In3Cu2Pd6W (P4/mmm) | ML-DFT (r2SCAN) | predicted band gap with spin-orbit coupling: 0.0 eV